crystal & symmetry & system & functional & remark & result \\
\hline
Fe$_{0.88}$Si$_{0.05}$B$_{0.07}$ glass & - & - & ML-r²SCAN & a learned potential made the glass; the modulus is about 15% above a fully relaxed glass's & elastic modulus 152 GPa \\
ScPt$_4$Au$_8$ & I4/mmm & - & ML-r²SCAN & - & ħω_p 4.63 eV \\
amorphous Hf$_{0.66}$Zr$_{0.15}$Al$_{0.13}$Ti$_{0.06}$O$_{1.935}$ & - & - & ML-r2SCAN+rVV10 & a learned potential made the glass & ΔE$_f$ -3.64 eV atom⁻¹ \\
Ni2Pt2SnSi & P4mm & (001) surface & an ML model of the study of adsorption in HSE06+D4 (starting from r2SCAN's structures) & - & Cl* adsorption energy ΔE$_{ads}$ (hybrid DFT, HSE06+D4) -0.92 eV \\
Ba$_2$ZnN$_2$ & I4/mmm & sulfur incorporated on the nitrogen sublattice (S$_{\mathrm{N}}$) & ML-HSE & further charges may be stable & charge-state transition level (1+/0) referenced to the VBM 1.28 eV \\
InGaAs$_2$ channel with a Si$_{0.9}$Nb$_{0.1}$O$_{2.05}$ dielectric & - & - & ML-r2SCAN with hybrid band edges & a learned potential made the glass; this method failed a lab check & CBO (insulator relative to the semiconductor) 3.58 eV \\
Ta$_{0.47}$Fe$_{0.4}$Nb$_{0.04}$B$_{0.09}$ glass & - & - & ML-r²SCAN & a learned potential made the glass & ρ 13.07 g/cc \\
Ni5Ga3 & I4/mcm & (211) surface & ML-r²SCAN & - & work function 4.69 eV \\
SmBi$_2$O$_4$Cl & P4/mmm & - & ML-r²SCAN & - & electronic part of the relative permittivity (ε$_{el}$) 5.15 \\
Be$_8$GeSi$_7$Sb$_{16}$(312) & I-4 & - & ML-r²SCAN & - & surface energy σ 0.83 J/m² \\
Rh(111) bonded to MgCO$_3$(10−14) & - & - & ML-r2SCAN+rVV10 & this method failed a lab check & interface separation energy 0.66 J/m² \\
Al(111) bonded to Sn-terminated Zr$_2$SnC(0001) & - & - & ML-r2SCAN+rVV10 & this method failed a lab check & interface separation energy 1.85 J/m² \\
Bi$_3$AuO$_6$ & C2/m & - & ML-r²SCAN & without LO-TO splitting & highest-frequency Γ mode without LO–TO splitting 626 1/cm \\
Cs$_2$SnF$_2$Br$_4$ & I4/mmm & - & ML-r2SCAN+U+rVV10 & - & estimated band-gap energy 2.82 eV \\
K$_{0.5}$Ag$_{0.5}$Ta$_{0.5}$Nb$_{0.5}$O$_3$/La$_x$Y$_{1-x}$LuO$_3$ (x = 0.5) heterojunction, pseudomorphic on LaScO$_3$(001) & - & - & an ML model of a dielectric-dependent hybrid + SOC & this method failed a lab check & CBO (second layer relative to the first layer) 3.58 eV \\
Ba4Ge3PbO12 & P21/c & (111) surface & ML-r²SCAN & - & ionization potential (IP) 5.34 eV \\
Dy$_2$GaSi(100) & Amm2 & - & an ML model of the study of adsorption in HSE06 (starting from r2SCAN's structures) & - & E$_{ads}$(N) from HSE06 -1.12 eV \\
CaScPt$_2$Al & I-4m2 & - & ML-r²SCAN & - & B$_0$ 104 GPa \\
VGaAl$_2$(114) & I4/mmm & - & ML-r²SCAN & - & work function 4.29 eV \\
Sn(101)/BaO$_2$(001) stack & - & - & ML-r2SCAN+rVV10 & this method failed a lab check & work of separation per unit area 0.82 J/m² \\
In0.125Al0.75Ga0.125N/In0.125Ga0.875N on Cd0.125Zn0.875O(0001) & - & - & ML-HSE06 + SOC & this method failed a lab check & VBO (first layer relative to the second layer) -0.38 eV \\
Cu$_2$AgIr$_3$ & P4/mmm & - & ML-r²SCAN & - & ħω_p 6.03 eV \\
Zr$_5$Ir$_3$ & P6$_3$/mcm & - & ML-r²SCAN & - & orientation-averaged linear expansion coefficient α(300 K) 8.3 10⁻⁶/K \\
amorphous Nb35Al31Cr24Sc10 oxide & - & - & ML-r2SCAN with HSE06's shift & a learned potential made the glass; this method failed a lab check & estimated optical band gap (Tauc) 3.98 eV \\
Cs$_2$VSe$_3$F$_2$ & P31c & - & ML-r²SCAN & - & electron band mass 4.5 m_0 \\
amorphous TiSiO$_x$N$_y$ (Ti:Si = 51:49, O:N = 76:24) & - & - & ML-r²SCAN & a learned potential made the glass & formation energy E$_f$ -2.44 eV atom⁻¹ \\
Cd$_2$Cu$_3$PoGe$_2$S$_8$ & P4/mmm & - & ML-r2SCAN+rVV10 & - & orientation-averaged linear expansion coefficient α(300 K) 9.4 10⁻⁶/K \\
Nd2TeB6 & Pbam & - & ML-r²SCAN & - & ħω_p 2.29 eV \\
Ba$_5$Li$_2$Pd$_2$S & P4$_2$/mmc & - & ML-r²SCAN & - & ΔH$_f$ -0.70 eV atom⁻¹ \\
1L α-In$_2$Se$_3$ (tetrahedral In down) supported on Mg(10-10) & - & - & ML-r2SCAN+rVV10 & - & unrelaxed interfacial cleavage energy 1.10 J/m² \\
amorphous Nb$_{0.32}$Ge$_{0.07}$Te$_{0.61}$ & - & - & ML-r2SCAN+rVV10 & a learned potential made the glass & ρ 5.80 g/cc \\
Mo(110) bonded to NbSi$_2$(11−21) & - & - & ML-r2SCAN+rVV10 & this method failed a lab check & interface separation energy 4.51 J/m² \\